Surrogate-model predictions

* ZnSe(110)/NbFeSb(110): surrogate r2SCAN+rVV10 interfacial work of separation 1.95 J m-2
* TiAl(101)/OsO2(110): surrogate r2SCAN+rVV10 (remark: this method has passed no lab check, and failed one on pairs that react) interfacial work of separation 4.18 J m-2
* V3Sn(100)/monoclinic BiVO4(110): surrogate r2SCAN+rVV10 (remark: this method failed a lab check: work of separation) interfacial work of separation 2.07 J m-2
* Ti2O(10-10)/Th3N4(01-15): surrogate r2SCAN+rVV10 (remark: this method failed a lab check: work of separation) interfacial work of separation 2.23 J m-2
* Ti3O(10-10)/AuSn(10-10): surrogate r2SCAN+rVV10 interfacial work of separation 2.84 J m-2
* Mg4Nb2O9(0001)/Sc2O2S(0001): surrogate r2SCAN+rVV10 interfacial work of separation 0.68 J m-2
* P63mc InN(11-20) on Fm-3m CsF(110): surrogate r2SCAN+rVV10 interfacial work of separation 0.68 J m-2
* Bi12SiO20(110)/Bi12GeO20(110): surrogate r2SCAN+rVV10 interfacial work of separation 1.28 J m-2
* TiSe(10-10)/In2Ge2O7(010): surrogate r2SCAN+rVV10 (remark: this method failed a lab check: work of separation) interfacial work of separation 1.47 J m-2
* Li2Se(110)/LaOBr(001): surrogate r2SCAN+rVV10 interfacial work of separation 0.35 J m-2
* AlB2(0001)/GaP(111)A: surrogate r2SCAN+rVV10 (remark: this method failed a lab check: work of separation) interfacial work of separation 1.63 J m-2
* SrRuO3(100)/LaCuO3(01-12): surrogate r2SCAN+rVV10 interfacial work of separation 2.85 J m-2
* BaMoO3(100)/ThNi2(0001): surrogate r2SCAN+rVV10 interfacial work of separation 2.91 J m-2
* C2/m Hf2Te(001) on P63/mmc MnAs(10-10): surrogate r2SCAN+rVV10 interfacial work of separation 1.06 J m-2
* Mg(10-11)/MgB2(0001): surrogate r2SCAN+rVV10 interfacial work of separation 3.56 J m-2
* Be(0001) on TiB(210) (FeB structure): surrogate r2SCAN+rVV10 (remark: this method has passed no lab check, and failed one on pairs that react) interfacial work of separation 3.58 J m-2
* VP(10-10)/InGaP2(100) [zincblende (110)]: surrogate r2SCAN+rVV10 (remark: this method failed a lab check: work of separation) interfacial work of separation 1.11 J m-2
* C2/m MgV2O6(001) on I4/mmm Cs2HgO2(101): surrogate r2SCAN+rVV10 interfacial work of separation 0.22 J m-2
* R-3m CuInO2(01-12) on I41/a ZrGeO4(112): surrogate r2SCAN+rVV10 interfacial work of separation 2.09 J m-2
* Au(110)/V8N(100): surrogate r2SCAN+rVV10 interfacial work of separation 3.9 J m-2
* Sn(100)/CaO2(001): surrogate r2SCAN+rVV10 (remark: this method failed a lab check: work of separation) interfacial work of separation 0.52 J m-2
* PtSn(10-10)/MoN(11-20): surrogate r2SCAN+rVV10 interfacial work of separation 2.1 J m-2
* Ta3AlC2(0001)/HfSi2(010): surrogate r2SCAN+rVV10 interfacial work of separation 5.22 J m-2
* Ir(111)/CuSe2(010): surrogate r2SCAN+rVV10 interfacial work of separation 2.19 J m-2
* Hf(10-10)/ScSi(010): surrogate r2SCAN+rVV10 interfacial work of separation 2.6 J m-2
* FeNi3(111)/TiB(001): surrogate r2SCAN+rVV10 interfacial work of separation 4.41 J m-2
* NbAu2(11-20)/Ti6Ge5(010): surrogate r2SCAN+rVV10 interfacial work of separation 3.51 J m-2
* W2C(010)/YGe(010): surrogate r2SCAN+rVV10 interfacial work of separation 3.31 J m-2
* SmRh(100)/RbCaF3(100): surrogate r2SCAN+rVV10 (remark: this method failed a lab check: work of separation) interfacial work of separation 1.07 J m-2
* Hf5Si3(10-10)/LaScO3(100): surrogate r2SCAN+rVV10 (remark: this method failed a lab check: work of separation) interfacial work of separation 2.41 J m-2
* P4/nmm CuMnAs(100) on P6/mmm YGa2(10-11): surrogate r2SCAN+rVV10 interfacial work of separation 1.96 J m-2
* TaN(10-11) (P-62m)/SrTiO3(110): surrogate r2SCAN+rVV10 (remark: this method failed a lab check: work of separation) interfacial work of separation 2.26 J m-2